Output of a DFT surrogate for possibly hypothetical materials (not calculations):

P63mc InN(10-10) on I-42d AgInS2(101) / ML-r²SCAN+rVV10 with HSE06 band edges / valence offset (film less substrate) -0.3 eV
barium zirconate (110)/trigonal silica(10-10) interface / ML-r²SCAN+rVV10 with HSE06 band edges / valence offset (film less substrate) 1.5 eV
Pnma SrSnO3(010) on F-43m InP(110) / ML-r²SCAN+rVV10 with HSE06 band edges / valence offset (film less substrate) -2.1 eV
P63/mmc ScAl3C3(0001) on I41/a CaMoO4(001) / ML-r²SCAN+rVV10 with HSE06 band edges / valence offset (film less substrate) 4.6 eV
P-4m2 InGaSb2(100) [zincblende (110)] on P-62m CaAgAs(10-10) / ML-r²SCAN+rVV10 with HSE06 band edges / valence offset (film less substrate) -0.4 eV
P-1 Te3SeO8(001) on I-42d CuInS2(101) / ML-r²SCAN+rVV10 with HSE06 band edges / valence offset (film less substrate) -2.0 eV
strontium fluoride (111)/arsenic triselenide (010) interface / ML-r²SCAN+rVV10 with HSE06 band edges / valence offset (film less substrate) -3.9 eV
rhombohedral molybdenum disulfide (0001)/aluminum fluoride (10-14) interface / ML-r²SCAN+rVV10 with HSE06 band edges / valence offset (film less substrate) 7.0 eV